Surrogate-model predictions

1. monoclinic HfO2 in P21/c, vacancy left by a missing O atom and an interstitial Ni atom on neighbouring sites: ML-predicted HSE06 (remark: shallow levels aren't counted) thermodynamic +1/0 level above the valence band 3.91 eV